Neural-network predictions for possibly hypothetical materials (not calculations)

PdSn4/GaSb(001) stack by ML-DFT-r2SCAN => interface energy 0.4 J/m²
K0.5Na0.5Ta0.75Nb0.25O3–LaScO3 heterointerface (substrate: PbTiO3(001)) by an ML model of a dielectric-dependent hybrid+SOC (remark: this method failed a lab check) => electron barrier from the first layer into the second 2.8 eV
RbSm2CuS4 (Cmcm) by ML-DFT-r2SCAN => electron effective mass 0.7 m_e
Ti2NbV2B6 (Cmmm), (201) surface by ML-RPBE => adsorption energy of H by RPBE -0.9 eV
La6Co2Rh (P-31m), (021) surface by ML-DFT-r2SCAN => surface energy 0.6 J/m2
Hg0.125Zn0.875Se0.625Te0.375–GaAs0.1875Sb0.8125 heterointerface (substrate: GaAs(001)) by ML-HSE06+SOC (remark: this method failed a lab check) => hole barrier from the first layer into the second -1.1 eV
La0.5Bi0.5Al0.75Sc0.25O3–SrHf0.25Sn0.75O3 heterointerface (substrate: PbSn0.5Ti0.5O3(001)) by an ML model of a dielectric-dependent hybrid+SOC (remark: this method failed a lab check) => electron barrier from the first layer into the second 0.4 eV
hexagonal LaBr3(10-10)/hexagonal MoS2(0001) interface by ML-r2SCAN+rVV10 with HSE06 band edges => valence offset (film less substrate) -2.0 eV
RbVO3 (rubidium metavanadate) (P2_1), T = 300 K by ML-r2SCAN+U => isotopically pure lattice thermal conductivity 0.8 W/(m K)
V3ZrSr(1 3 1) surface (Cmcm) by ML-DFT-PBEsol => work function 3.2 eV
PtTaS6(1 0 1) surface (Pm) by ML-DFT-r2SCAN => surface energy 0.1 J/m2
RhRu7Ni48Ga8 (P-1) by ML-DFT-PBEsol => shear modulus 96 GPa
non-crystalline Fe64B36 by ML-DFT-r2SCAN (remark: a learned potential made the glass; the modulus is about 15% above a fully relaxed glass's) => Young's modulus 220 GPa
glassy Zr0.78Mg0.22O1.229N0.367 by ML-r2SCAN with HSE06's shift (remark: a learned potential made the glass; this method failed a lab check) => predicted Tauc gap 3.6 eV
CuZnO3H3Br (P2_1/m), T = 300 K by ML-r2SCAN+rVV10 => isotopically pure lattice thermal conductivity 4 W/(m K)
glassy 83SiO2-13.5Al2O3-3.5Li2O (mol%) by ML-DFT-r2SCAN (remark: a learned potential made the glass) => static dielectric constant 4.7